ML-r²SCAN predicts that the (10-14) rhombohedral rubidium yttrium scandium telluride RbYSc2Te4 surface (R-3m) has a vacuum work function of 2.96 eV.